Estimated by a model fitted to DFT

Calculations on a substitutional C impurity at the O site adjacent to a substitutional S impurity at the O site in cubic In₂O₃ with ML-predicted HSE06 hybrid DFT yield a binding energy (positive if they attract) (Fermi level at the host's own trapped hole's level) of -4.84 eV.

Calculations on a substitutional Cd impurity at the Ga site adjacent to Na at an interstitial site in hexagonal GaN with ML-predicted HSE06 hybrid DFT yield a binding energy (positive if they attract) (Cd_Ga(0) + Na_i(+1) → Cd_Ga–Na_i(+1)) of 0.21 eV.

With surrogate HSE06 hybrid DFT, we obtain for In on Hf's site next to Sc on Hf's site in HfO2 (Pca21) a binding energy (positive if they attract) (In_Hf(0) + Sc_Hf(+1) → In_Hf–Sc_Hf(+1)) of 0.75 eV.

With ML-estimated HSE06 hybrid DFT, we obtain for a substitutional Hf impurity at the La site adjacent to N at an interstitial site in hexagonal La₂O₃ a binding energy (positive if they attract) (Hf_La(+1) + N_i(-1) → Hf_La–N_i(0)) of 0.68 eV.

With ML-HSE06 hybrid DFT, we obtain for a substitutional Ag impurity at the Y site adjacent to C at an interstitial site in cubic Y₂O₃ a binding energy (positive if they attract) (Ag_Y(-2) + C_i(+1) → Ag_Y–C_i(-1)) of 1.62 eV.

Calculations on As on N's site next to C on N's site in wurtzite AlN (P63mc) with ML-HSE06 hybrid DFT yield a binding energy (positive if they attract) (As_N(+1) + C_N(0) → As_N–C_N(+1)) of 1.39 eV.

With surrogate HSE06 hybrid DFT, we obtain for a substitutional Te impurity at the O site adjacent to a substitutional W impurity at the Ga site in monoclinic Ga₂O₃ a binding energy (positive if they attract) (between neutral defects) of 0.32 eV.

With ML-HSE06 hybrid DFT, we obtain for P on C's site next to interstitial vanadium (V, which isn't a vacancy) in 4H-SiC (P63mc) a binding energy (positive if they attract) (P_C(+1) + vanadium_i(-1) → P_C–vanadium_i(0)) of 0.8 eV.

With ML-predicted HSE06 hybrid DFT, we obtain for a Mg substitutional adjacent to O at an interstitial site in Ge-I a binding energy (positive if they attract) (Fermi level at mid-gap) of 0.31 eV.

With estimated HSE06 hybrid DFT, we obtain for a substitutional Mg impurity at the La site adjacent to Cu at an interstitial site in rhombohedral perovskite LaAlO₃ a binding energy (positive if they attract) (Mg_La(-1) + Cu_i(+2) → Mg_La–Cu_i(+1)) of 1.29 eV.

Calculations on a substitutional Se impurity at the O site adjacent to a substitutional Si impurity at the Al site in theta-Al₂O₃ with estimated HSE06 hybrid DFT yield a binding energy (positive if they attract) (Se_O(0) + Si_Al(-1) → Se_O–Si_Al(-1)) of 0.94 eV.

With estimated HSE06 hybrid DFT, we obtain for Sr on Ca's site next to interstitial vanadium (V, which isn't a vacancy) in CaF2 (Fm-3m) a binding energy (positive if they attract) (between neutral defects) of 0.25 eV.

With ML-HSE06 hybrid DFT, we obtain for B on Si's site next to interstitial C in beta-Si3N4 (P63/m) a binding energy (positive if they attract) (B_Si(-1) + C_i(+2) → B_Si–C_i(+1)) of 3.67 eV.

Calculations on a substitutional Sr impurity at the In site adjacent to a substitutional Zr impurity at the Zn site in InGaZnO₄ (P2/m) (alloy with ordered site occupancy) with surrogate HSE06 hybrid DFT yield a binding energy (positive if they attract) (Fermi level at the valence band's top) of -0.01 eV.

Calculations on Mo on Sn's site next to Te on O's site in rutile SnO2 (P42/mnm) with ML-predicted HSE06 hybrid DFT yield a binding energy (positive if they attract) (Mo_Sn(0) + Te_O(0) → Mo_Sn–Te_O(0)) of 0.52 eV.

With estimated HSE06 hybrid DFT, we obtain for I on O's site next to Ta on Ge's site in rutile GeO2 (P42/mnm) a binding energy (positive if they attract) (I_O(+3) + Ta_Ge(+1) → I_O–Ta_Ge(+4)) of -0.78 eV.

With ML-estimated HSE06 hybrid DFT, we obtain for a substitutional Na impurity at the Si site adjacent to a substitutional Sn impurity at the Si site in α-quartz SiO₂ a binding energy (positive if they attract) (Na_Si(-1) + Sn_Si(0) → Na_Si–Sn_Si(-1)) of 1.01 eV.

With ML-HSE06 hybrid DFT, we obtain for a substitutional Mg impurity at the Cu site adjacent to Mn at an interstitial site in cuprite (Cu₂O) a binding energy (positive if they attract) (Mg_Cu(0) + Mn_i(0) → Mg_Cu–Mn_i(0)) of 1 eV.

Calculations on interstitial Cr next to interstitial Mn in cubic Sc2O3 (Ia-3) with ML-HSE06 hybrid DFT yield a binding energy (positive if they attract) (Cr_i(+3) + Mn_i(+4) → Cr_i–Mn_i(+7)) of -2.22 eV.

With surrogate HSE06 hybrid DFT, we obtain for a substitutional O impurity at the Sb site adjacent to a substitutional Zn impurity at the Ga site in zinc blende GaSb (F4̄3m) a binding energy (positive if they attract) (O_Sb(-1) + Zn_Ga(-1) → O_Sb–Zn_Ga(-2)) of 0.1 eV.

Calculations on a substitutional Fe impurity at the Mo site adjacent to a substitutional Zn impurity at the Mo site in 2H-MoS₂ (P6₃/mmc) with ML-predicted HSE06 hybrid DFT yield a binding energy (positive if they attract) (Fe_Mo(0) + Zn_Mo(-2) → Fe_Mo–Zn_Mo(-2)) of -0.05 eV.

With ML-predicted HSE06 hybrid DFT, we obtain for a substitutional Mn impurity at the B site adjacent to a substitutional O impurity at the N site in zinc blende BN a binding energy (positive if they attract) (Fermi level at the valence band's top) of -1.05 eV.

With ML-predicted HSE06 hybrid DFT, we obtain for Cd on Ce's site next to interstitial Fe in ceria (CeO2) (Fm-3m) a binding energy (positive if they attract) (Cd_Ce(-2) + Fe_i(+3) → Cd_Ce–Fe_i(+1)) of 1.79 eV.

With estimated HSE06 hybrid DFT, we obtain for a substitutional C impurity at the Si site adjacent to Co at an interstitial site in zinc blende SiGe (F4̄3m) (alloy with ordered site occupancy) a binding energy (positive if they attract) (Fermi level at mid-gap) of 0.1 eV.